Output of a DFT surrogate for materials that may not exist (not first-principles results):

[ML-DFT (r2SCAN)] V4CaNa2O12 (space group P4/nbm): elastic stiffness C66 = 31.7 GPa
[ML-r²SCAN+U] FeSc2P4O14 (space group P-1): elastic stiffness C66 = 45.3 GPa
[ML-DFT (r2SCAN)] CaLaAuSi3 (space group Fmmm): elastic stiffness C66 = 47.6 GPa
[ML-DFT (r2SCAN)] In2SnRuLa (space group I4mm): elastic stiffness C66 = 30.6 GPa
[ML-DFT (r2SCAN)] InHfSi (space group Cmcm): elastic stiffness C66 = 72.4 GPa
[ML-DFT (r2SCAN)] Ag2RhSnLa (space group P4/nmm): elastic stiffness C66 = 25.6 GPa
[ML-DFT (r2SCAN)] Ba2Ni2SnGe10 (space group P4/mbm): elastic stiffness C66 = 35.3 GPa
[ML-DFT (r2SCAN)] ScTiAgZn (space group P4mm): elastic stiffness C66 = 62.5 GPa
[ML-DFT (r2SCAN)] Pt2MnZn2O8 (space group P-1): elastic stiffness C66 = 43.5 GPa
[ML-DFT (r2SCAN)] RhCu2NdSr2O7 (space group Ima2): elastic stiffness C66 = 54.6 GPa
[ML-DFT (r2SCAN)] Ni5Sc6 (space group Immm): elastic stiffness C66 = 42.4 GPa
[ML-r²SCAN+rVV10] AgSrSb2 (space group P4/nmm): elastic stiffness C66 = 27.6 GPa
[ML-DFT (r2SCAN)] Au6Pt5Ir3CeBa24 (space group P2/m): elastic stiffness C66 = 11.2 GPa
[ML-DFT (r2SCAN)] Ag4Sr3P4 (space group Immm): elastic stiffness C66 = 38.5 GPa
[ML-DFT (r2SCAN)] BaCaCuGe2Si (space group Fmmm): elastic stiffness C66 = 36.0 GPa
[ML-DFT (r2SCAN)] AlTi4Hf4Si2Ge (space group P4/mcc): elastic stiffness C66 = 103.3 GPa